Estimates, from a fitted model

# ML-estimated elastic modulus [GPa]; ML-estimated melting point [K]; ML-estimated Debye temperature [kelvin]; ML-estimated shear modulus G [GPa]
Os0.97Rh0.03 = 641, 3200, 471, 270
Tl2AlGaTe4 = 34.6, 1100, 148, 14
TbRe2GaGe = 186, 1800, 294, 71
BaIn4Se7 = 42.7, 1200, 185, 16
Ti3Al2CoC = 257, 1800, 559, 100
HfNb2 = 75, 2100, 185, 28
B2Si2O7 = 151, 1200, 703, 61
Sm4FeGa10Ge2 = 118, 1200, 295, 46
V2S5 = 62, 1100, 326, 25
HfSeTaRuZrC5 (Fm-3m, #225) = 257, 2400, 425, 110
Sc3MnSiN4 = 276, 2200, 643, 110
TiNbCIn = 238, 2100, 460, 100
Dy2Zr2O7 = 232, 2500, 517, 90
CoNd4O7 = 156, 2100, 384, 61
CeBe6 = 192, 1900, 641, 80
Pd0.95O0.05 (Fm-3m, #225) = 129, 1700, 270, 46
ZrF0.28As1.12Se0.5 = 136, 1700, 324, 54
Pr2Cr2C3 = 148, 1900, 360, 56
Hf0.6Yb1.4B3 = 215, 2300, 397, 90
Zr0.8Y0.2Ni2 = 183, 1600, 366, 66
Mn13Pt126 = 207, 1800, 250, 79
ZrGe5 = 156, 1000, 380, 63
Mg3Ti3SiBi6O20 = 119, 1400, 353, 46
As3Cd = 56, 890, 207, 21
LaNi2P0.12Ge1.88 = 116, 1600, 308, 44
ZnSiRh = 191, 1400, 388, 72
Zr6Ga7Mn16 = 173, 1600, 397, 70
TiZnCo2P2 = 224, 1500, 448, 90
Co6Sb5WN3O30 = 107, 1200, 398, 42
CaTi4Cd3O12 = 221, 1700, 536, 90
B2SiTb5 (I4/mcm, #140) = 97, 1500, 261, 39
Pt5Si3 = 187, 1600, 279, 68